Estimates for ideal, clean interfaces

Formula, Method, Remark, Result
I4/mmm HfH2(112) on I4/mcm Fe2B(101), ML-predicted r²SCAN+rVV10, -, work of separation (WoS) 3.44 J m-2
CoSi(111) on a Ti₂AlN(0001) substrate, ML-predicted r²SCAN+rVV10, -, work of separation (WoS) 5.35 J m-2
YCu₅(0001) on a SeO₂(100) substrate, ML-predicted r²SCAN+rVV10, this method failed a lab check: work of separation, work of separation (WoS) 2.7 J m-2
Ta₂C(0001) on a SnF₄(001) substrate, ML-predicted r²SCAN+rVV10, this method failed a lab check: work of separation, work of separation (WoS) 1.82 J m-2
RuAl(110) on NaTaO3(010) (orthorhombic perovskite structure), ML-predicted r²SCAN+rVV10, this method failed a lab check: a work of adhesion's change between two substrates, interfacial cleavage energy 0.79 J m-2
triclinic HfZrO₄(001) [baddeleyite (001)] on a TeO₃(011̄2) substrate, ML-predicted r²SCAN+rVV10, -, work of separation (WoS) 3.35 J m-2
β-Co(111) on an In₄Se₃(010) substrate, ML-predicted r²SCAN+rVV10, this method failed a lab check: work of separation, work of separation (WoS) 0.91 J m-2
MoB₂(011̄2) on a Po(100) substrate, ML-predicted r²SCAN+rVV10, -, work of separation (WoS) 1.59 J m-2
NaBr(100) on a Ca₂ZnN₂(001) substrate, ML-predicted r²SCAN+rVV10, -, work of separation (WoS) 0.35 J m-2
hexagonal C(0001) on a Ni₃Sn₄(001) substrate, ML-predicted r²SCAN+rVV10, -, work of separation (WoS) 0.39 J m-2
Au(111) on a NdOCl(001) substrate, ML-predicted r²SCAN+rVV10, this method failed a lab check: work of separation, work of separation (WoS) 0.36 J m-2
ScAl₃(110) on a Fe₃Al(110) substrate, ML-predicted r²SCAN+rVV10, -, work of separation (WoS) 3.38 J m-2